ML-r2SCAN+rVV10 predicts that a (20-21)-oriented surface of TlLiCd2O3 in P63/mmc has a surface energy of 0.7 J/m².
ML-r2SCAN+U gives a (100)-oriented surface of Ca2MoF7 in C2 a surface energy of 0.6 J/m².
ML-DFT-r2SCAN gives the (40-1) surface of Y6Hf12Ga4Sb9 in C2/m a surface energy of 1.4 J/m².
ML-DFT-r2SCAN predicts that a (211)-oriented surface of LiMnTeO6 in P42nm has a surface energy of 0.9 J/m².
ML-r2SCAN+rVV10 gives a (001)-oriented surface of C28H24N2O4S2 in P-1 a surface energy of 0.1 J/m².
ML-DFT-r2SCAN predicts that a (010)-oriented surface of Sr6CuGa in Amm2 has a surface energy of 0.4 J/m².
ML-r2SCAN+rVV10 predicts that a (010)-oriented surface of Na8P2Se in C2/m has a surface energy of 0.5 J/m².
ML-DFT-r2SCAN predicts that a (110)-oriented surface of zinc selenide (ZnSe) in F-43m has a surface energy of 0.4 J/m².